Output of a DFT surrogate.

Sr₀.₅Pb₀.₅HfO₃/KTa₀.₂₅Nb₀.₇₅O₃ interface, pseudomorphic on SrTiO₃(001); an ML model of a dielectric-dependent hybrid with spin–orbit coupling (remark: this method failed a lab check); conduction band offset Ec(KTa₀.₂₅Nb₀.₇₅O₃) − Ec(Sr₀.₅Pb₀.₅HfO₃) -1.82 eV
triclinic Ga₂CaC₂O₅ (P-1, no. 2); ML-r2SCAN; bulk modulus K 55 GPa
film of largely disordered TiPb on HfO₂, with 4.5 O/nm² at the interface; ML-r2SCAN (remark: a learned potential made the glass; this method failed a lab check); effective work function (EWF) 3.86 eV
Pnma Pd3B(001) on F-43m ZnSe(110); ML-r²SCAN+rVV10 with HSE06 band edges (remark: this method failed a lab check); electron injection barrier 1.01 eV
In₀.₃₁₂₅Ga₀.₆₈₇₅As/In₀.₈₁₂₅Al₀.₀₆₂₅Ga₀.₁₂₅As₀.₃₇₅P₀.₆₂₅ interface, pseudomorphic on GaAs(001); ML-HSE06 with spin–orbit coupling (remark: this method failed a lab check); valence band offset Ev(In₀.₃₁₂₅Ga₀.₆₈₇₅As) − Ev(In₀.₈₁₂₅Al₀.₀₆₂₅Ga₀.₁₂₅As₀.₃₇₅P₀.₆₂₅) 0.25 eV
Th4C3Sb (P63/mmc); ML-r2SCAN; plasma energy ħω_p 3.06 eV
monoclinic Au₃NbCs₁₁I₁₀Cl₂ (P2₁, no. 4); ML-r²SCAN+rVV10; conduction-band effective mass 3.5 m_e
a-AlBSiTiOx (Al:B:Si:Ti = 84:8:4:4); ML-r²SCAN with HSE06's shift (remark: a learned potential made the glass; this method failed a lab check); predicted optical band gap (Tauc) 4.36 eV
monoclinic Be₂Rb₂Si₃O₉ (1 0 0) (P2₁/c, no. 14); ML-r2SCAN; ionization potential 5.56 eV
1L BiOCl/TaS₂ interface; ML-r²SCAN+rVV10; unrelaxed W_sep 0.23 J m-2
Al2ZrO5 (Pnma); ML-r2SCAN; isotopically pure average lattice thermal conductivity at 300 K (r2SCAN, BTE) 7.9 W/m·K
amorphous Si59La31Y10 oxide; ML-r²SCAN+rVV10 (remark: a learned potential made the glass); formation energy E_f -3.35 eV atom⁻¹
Na(110) on Pd2Si(0001) (Fe2P structure); ML-r²SCAN+rVV10 (remark: this method failed a lab check); work of separation W_sep 1.52 J m-2
monoclinic Ta₃NaO₈ (C2/c, no. 15); ML-r2SCAN; high-frequency dielectric constant ε∞ (r2SCAN) 4.59
triclinic Ag₂ZnBeGe₂S₇ (P1, no. 1), at 300 K; ML-r2SCAN; isotopically pure lattice thermal conductivity 1.59 W/m·K
amorphous Si92La8 oxynitride with 16% N; ML-HSE06 (remark: a learned potential made the glass); predicted Eg (with band tails) 4.79 eV
a-BiPbTiOx (Bi:Pb:Ti = 65:21:14); ML-r²SCAN+rVV10 (remark: a learned potential made the glass); density 7.91 g/cm^3
La₀.₅Y₀.₅ScO₃/KNbO₃ interface, pseudomorphic on LaGaO₃(001); an ML model of a dielectric-dependent hybrid with spin–orbit coupling (remark: this method failed a lab check); conduction band offset Ec(KNbO₃) − Ec(La₀.₅Y₀.₅ScO₃) -3.46 eV
rhombohedral PbMgLi₂Cl₆ (R3, no. 146); ML-r2SCAN; hole effective mass 2.92 m_e
trigonal NpMnKO₆ (P312, no. 149); ML-r2SCAN; heat of formation -2.37 eV atom⁻¹
monoclinic Ru₂AsO₆ (Pc, no. 7); ML-r²SCAN+U; heat of formation -1.17 eV atom⁻¹
a-Al-Zr-La-O-N (cation ratio Al:Zr:La = 39:33:28, N/(N+O) = 0.13); ML-r2SCAN (remark: a learned potential made the glass); static relative permittivity εr 19.1
tetragonal MoO₂(100) deposited on cubic InSb(110), coincidence cell 2; ML-r²SCAN+rVV10 with HSE06 band edges (remark: this method failed a lab check); electron injection barrier 0.09 eV
C2/m Zn2V2O7(021) on Ia-3 La2O3(110); ML-r²SCAN+rVV10 (remark: this method failed a lab check); work of separation W_sep 1.21 J m-2
Ti2NbVP2S14 (Cmcm); ML-r2SCAN; bulk modulus K 22.3 GPa
monoclinic Be₃As₂O₈ (C2/c, no. 15); ML-r2SCAN; heat of formation -2.07 eV atom⁻¹
Pnma YAlO3(001) on Pnma BaCO3(100); ML-r²SCAN+rVV10 (remark: this method failed a lab check); work of separation W_sep 1.46 J m-2
amorphous Ge49Si9Se22S20; ML-HSE06 (remark: a learned potential made the glass); predicted band gap excluding tail states 1.78 eV
In₀.₄₃₇₅Ga₀.₅₆₂₅As/In₀.₅Al₀.₅As₀.₁₂₅P₀.₈₇₅ interface, pseudomorphic on In₀.₃₇₅Al₀.₆₂₅As(001); ML-HSE06 with spin–orbit coupling (remark: this method failed a lab check); valence band offset Ev(In₀.₄₃₇₅Ga₀.₅₆₂₅As) − Ev(In₀.₅Al₀.₅As₀.₁₂₅P₀.₈₇₅) 0.58 eV
scheelite-type ThGeO₄ (0 0 1); ML-RPBE; RPBE ΔE_ads(*N) 2.31 eV
hexagonal Sr₃AlO₃As (10-12) (P6₃/mmc, no. 194); ML-r2SCAN; ionization potential 2.18 eV
cubic CdSe (F-43m, no. 216), substitutional In on the Cd site, in the growth that favours it most; ML-r²SCAN+rVV10 with HSE06 band edges (remark: further charges may be stable); defect formation enthalpy with the Fermi energy at midgap -0.50 eV